Output of a DFT surrogate for materials that may not exist

ML-r2SCAN+U predicts that F6 Pt1 S1 Ti1 (C222$_{1}$) has an estimated bandgap volume deformation potential α$_{V}$ of 0.05 eV.

ML-r2SCAN+rVV10 predicts that C$_{18}$H$_{6}$Mn$_{3}$O$_{12}$ (P2$_{1}$/c) has an estimated bandgap volume deformation potential α$_{V}$ of 3.69 eV.

ML-DFT-r2SCAN predicts that Y6Bi17IrO36 (P1) has an estimated bandgap volume deformation potential α$_{V}$ of 0.54 eV.

ML-DFT-r2SCAN predicts that CuNb4O11 (Cm) has an estimated bandgap volume deformation potential α$_{V}$ of 0.69 eV.

ML-r2SCAN+U gives F14 Tl5 V3 (Cccm) an estimated bandgap volume deformation potential α$_{V}$ of 0.60 eV.

ML-r2SCAN+U+rVV10 predicts that B14 H28 Na2 O20 Zr1 (P-1) has an estimated bandgap volume deformation potential α$_{V}$ of 0.55 eV.

ML-DFT-r2SCAN predicts that Ca2 Hf1 S4 (Pbam) has an estimated bandgap volume deformation potential α$_{V}$ of 2.74 eV.

ML-r2SCAN+rVV10 predicts that I4 K2 Te1 (Fm-3m) has an estimated bandgap volume deformation potential α$_{V}$ of 0.78 eV.

ML-DFT-r2SCAN gives Au1 O4 Ra2 Sc1 (P-1) an estimated bandgap volume deformation potential α$_{V}$ of 0.08 eV.

ML-r2SCAN+rVV10 predicts that B27H20Br2O3 (P1) has an estimated bandgap volume deformation potential α$_{V}$ of 0.29 eV.

ML-r2SCAN+rVV10 predicts that Ca1 Pb4 S8 Sn2 Sr1 (P-1) has an estimated bandgap volume deformation potential α$_{V}$ of 3.18 eV.

ML-r2SCAN+rVV10 predicts that C$_{6}$H$_{6}$LaNO$_{8}$Se (P-1) has an estimated bandgap volume deformation potential α$_{V}$ of 0.30 eV.

ML-r2SCAN+rVV10 predicts that Ca1 Ga4 S7 (Cm) has an estimated bandgap volume deformation potential α$_{V}$ of -1.33 eV.

ML-r2SCAN+U predicts that In2 O6 Sn1 Tc1 (P2$_{1}$/c) has an estimated bandgap volume deformation potential α$_{V}$ of -3.10 eV.

ML-r2SCAN+U gives dysprosium cobaltate (P6$_{3}$cm) (remark: 4f levels left out) an estimated bandgap volume deformation potential α$_{V}$ of -0.64 eV.

ML-DFT-r2SCAN predicts that NdCo4Bi3O12 (P1) (remark: 4f levels left out) has an estimated bandgap volume deformation potential α$_{V}$ of 1.26 eV.

ML-r2SCAN+U predicts that As4 Cr4 Mg7 O24 Sr1 (P4$_{2}$/nmc) has an estimated bandgap volume deformation potential α$_{V}$ of -3.64 eV.

ML-DFT-r2SCAN predicts that Bi4Nb2O11 (P-1) has an estimated bandgap volume deformation potential α$_{V}$ of 2.20 eV.

ML-DFT-r2SCAN predicts that Cu1 S8 Y5 (F-43m) has an estimated bandgap volume deformation potential α$_{V}$ of 0.99 eV.

ML-r2SCAN+rVV10 predicts that As2 O2 Sr5 (Fmmm) has an estimated bandgap volume deformation potential α$_{V}$ of -2.30 eV.

ML-r2SCAN+rVV10 gives Ba1 Cd2 Te3 (P4$_{2}$/nnm) an estimated bandgap volume deformation potential α$_{V}$ of 1.22 eV.

ML-r2SCAN+rVV10 gives Au1 Ba1 Ca1 P1 (F-43m) an estimated bandgap volume deformation potential α$_{V}$ of 0.98 eV.

ML-DFT-r2SCAN gives Ga4 H16 K1 Y1 (Pmmm) an estimated bandgap volume deformation potential α$_{V}$ of 1.77 eV.

ML-DFT-r2SCAN predicts that As1 K1 O4 Zn1 (P6$_{3}$) has an estimated bandgap volume deformation potential α$_{V}$ of -1.41 eV.

ML-r2SCAN+rVV10 predicts that Ba2 P2 Zn1 (P2$_{1}$/c) has an estimated bandgap volume deformation potential α$_{V}$ of 0.80 eV.

ML-r2SCAN+rVV10 predicts that dicesium selenide (Fm-3m) has an estimated bandgap volume deformation potential α$_{V}$ of -2.78 eV.

ML-DFT-r2SCAN predicts that CuMg14GdO16 (P4/mmm) has an estimated bandgap volume deformation potential α$_{V}$ of -3.26 eV.

ML-DFT-r2SCAN predicts that Ba1 Ca1 O11 P2 Ti2 (P-1) has an estimated bandgap volume deformation potential α$_{V}$ of -1.64 eV.

ML-r2SCAN+U predicts that CoAl4Ga2O10 (P21/c) has an estimated bandgap volume deformation potential α$_{V}$ of -1.79 eV.

ML-r2SCAN+U gives Cr2SiF8 (C2/m) an estimated bandgap volume deformation potential α$_{V}$ of 1.07 eV.

ML-DFT-r2SCAN gives Cd7 Ir1 La1 S17 Zn7 (I-42d) an estimated bandgap volume deformation potential α$_{V}$ of -1.91 eV.

ML-DFT-r2SCAN gives Sr2PbO4 (Pbam) an estimated bandgap volume deformation potential α$_{V}$ of -3.14 eV.